Within ML-r2SCAN+rVV10, single-layer α-In2Se3 (tetrahedral In down) contacted by Ru(10-11) is found to have an unrelaxed work of adhesion of 4.20 J/m².

Within ML-r2SCAN+rVV10, monolayer ZrS3 on TaSe2 is found to have an unrelaxed work of adhesion of 0.28 J/m².